Estimates, from a fitted model

Columns: ML-estimated lattice thermal conductivity [W/(m K)]; ML-estimated bulk modulus B [GPa]; ML-estimated thermal conductivity [W/(m K)]
Mg₀.₉₅Zn₀.₀₅As₂: 4.00 45 3.1
Cu₀.₆₆Ag₀.₃₄InTe₂: 2.06 39 1.7
CrRbS₂: 3.63 61 2.3
Fe2Si0.8Ge0.2O4: 4.05 140 2.7
CaHgAl₀.₂₅Pb₀.₇₅: 1.12 45 11
RuLa3: 1.21 39 1.1
Pb₀.₃₅Sn₀.₃₅In₀.₃Te₀.₉Se₀.₁: 0.56 35 0.53
Ba₀.₁₅La₀.₈₅Mg₃Sb₃: 1.88 42 1.9
Ag₃CsTe₅Y₂: 0.61 33 0.58
Pt₀.₉₉Rh₀.₀₁As₂: 19.0 210 15
Ba₂SiTe₅: 0.53 25 0.69
BHgSe₃: 0.76 29 1.0
P₄Sr₄Zr: 1.83 49 1.7
TbInPd2 (Fm-3m): 2.39 110 26
Nb₀.₈CoSb₀.₉P₀.₁: 3.97 150 5.2
Bi₃SiZr₅ (#193): 3.57 110 5.7